Estimated by a model fitted to DFT

compound & symmetry & system & method & remark & result \\
\hline
monoclinic hafnium dioxide & - & S–Co complex (S$_\text{O}$–Co$_\text{i}$) & estimated HSE06 & shallow levels aren't counted & E(7+/8+) - E$_{VBM}$ 0.49 eV \\
wurtzite GaN & P63mc & Zn on Ga's site next to interstitial vanadium (V, which isn't a vacancy) & ML-HSE06 & shallow levels aren't counted & E(+/2+) - E$_{VBM}$ 1.89 eV \\